Approximate values from a learned model for known or invented materials (not calculations).

[an ML model of a learned potential] Si₀.₈₅Mg₀.₁₅OxNy glass (N/(N+O) = 0.24): density (d) = 2.54 g/cm3